tetragonal Os4Pt2Sr [I4/mmm]
functional: ML-r2SCAN
θ_Debye: 308 K

orthorhombic NiPtP [Pnma]
functional: ML-r2SCAN
θ_Debye: 266 K